Estimates, from a fitted model

The accepted ML-estimated room-temperature thermal conductivity of Pr₀.₁₅Zr₁.₈₅Sb is 4.24 W/(m K).
At room temperature, Sr₀.₈₅Ni₀.₁₅H₁₀S₂O₈ has an ML-estimated volume per atom of 11.0 Å³.
Note that the room-temperature ML-estimated average atomic volume of MnGa₂H₁₆Rh₄O₄N₄ is 8.3 Å³.
Property summary for Pr₀.₉₃₁Ce₀.₀₄₉Lu₀.₈₁Se₁.₂₁ (P4/nmm): ML-estimated θ_D, 221 K.
"K₃AgFeCl₆","ML-estimated optical refractive index","1.7"
The ML-estimated Debye temperature θ_D of BBa (P2₁) is generally given as 217 K.
A: Ba0.98La0.02Ir2 has an ML-estimated modulus of compression of 124 GPa.
pretty sure the ML-estimated band gap of WSe₁.₆₇Te₀.₃₃ is 0.93 electron volts
We study BaZn₃S₄, whose ML-estimated band gap is 3.4 eV.
Update: Cs2ZnGeSeTe3 (P1) ML-estimated forbidden gap is 2.07 electron-volts.
So the ML-estimated Young's modulus of Mn0.93Zr0.07N is 234 GPa.
-- ML-estimated C_44 of Ba(AgO)₂ is 15.3 GPa